Machine-learning estimates, not calculations

- RbNdS2(10-11) (R-3m) with a TaP(103) (I4_1md) overlayer: surrogate r2SCAN+rVV10 (remark: this method failed a lab check: work of separation) separation work 0.42 J/m²
- Mg(0001) on La2O3(0001) (A-type sesquioxide structure): surrogate r2SCAN+rVV10 (remark: this method failed a lab check: a work of adhesion's change between two substrates) ideal work of separation (W_sep) 0.63 J/m²
- R-3m RbYS2(11-20) on I4/mmm Ca4As2O(101): surrogate r2SCAN+rVV10 separation work 0.79 J/m²
- RuAl(110) on top of Mo2B(101): surrogate r2SCAN+rVV10 (remark: this method has passed no lab check, and failed one on pairs that react) ideal work of separation (W_sep) 4.62 J/m²
- TlCl(100) (Pm-3m) with a Zr5Al3C(10-10) (P6_3/mcm) overlayer: surrogate r2SCAN+rVV10 (remark: this method failed a lab check: work of separation) separation work 0.64 J/m²
- K2Se(111) (Fm-3m) with a TaSb2(10-1) (C2/m) overlayer: surrogate r2SCAN+rVV10 (remark: this method failed a lab check: work of separation) separation work 0.39 J/m²
- P213 PdGa(100) on P21/m Ta2Se3(10-1): surrogate r2SCAN+rVV10 separation work 0.84 J/m²
- Ti2AlN(0001) (P6_3/mmc) with a Ra(110) (Im-3m) overlayer: surrogate r2SCAN+rVV10 separation work 1.57 J/m²
- Sr2PdO3(001) (Immm) with a Cu3Sn(001) (Pmmn) overlayer: surrogate r2SCAN+rVV10 (remark: this method failed a lab check: work of separation) separation work 0.7 J/m²
- InAs(100) (F-43m) with a RuO2(110) (P4_2/mnm) overlayer: surrogate r2SCAN+rVV10 (remark: this method failed a lab check: work of separation) separation work 1.53 J/m²
- Sb2TeSe2(0001) (R3m) with a RuB2(100) (Pmmn) overlayer: surrogate r2SCAN+rVV10 (remark: this method failed a lab check: work of separation) separation work 0.79 J/m²
- AgInS2(110) (I-42d) with a KYS2(0001) (R-3m) overlayer: surrogate r2SCAN+rVV10 separation work 0.3 J/m²